compound  space group  method  unscreened plasma frequency [eV]
Au5AlSn4  P-1  ML-r2SCAN meta-GGA  6.26
TaV₅Sc₆  P2/m  ML-r2SCAN meta-GGA  1.69